W9H10F4O2 in P-1 | ML-r2SCAN+rVV10 | predicted bandgap 2.0 eV